Surrogate-model predictions

- CaGe2O5 (10-1) with a TiO2 (101) (I4_1/amd) overlayer: ML-r²SCAN+rVV10 separation work 1.46 J/m2
- Fd-3m LaMg2(100) on P63/mmc Lu(10-11): ML-r²SCAN+rVV10 separation work 2.02 J/m2
- I4/mmm Tb2O2Te(102) on I4/mcm TlSe(100): ML-r²SCAN+rVV10 separation work 0.54 J/m2
- TbMg (100) with a Ca (110) overlayer: ML-r²SCAN+rVV10 separation work 1.47 J/m2
- TaIr3 (110) with an AlB2-type YSi2 (10-11) overlayer: ML-r²SCAN+rVV10 separation work 4.33 J/m2
- TiSi (210) with a HfSiS (001) overlayer: ML-r²SCAN+rVV10 separation work 1.04 J/m2
- Pm-3m LaZn(111) on P6/mmm CoSn(20-21): ML-r²SCAN+rVV10 separation work 2.46 J/m2
- Sr2Ru3O10 (100) with an AuSn4 (001) overlayer: ML-r²SCAN+rVV10 separation work 1.35 J/m2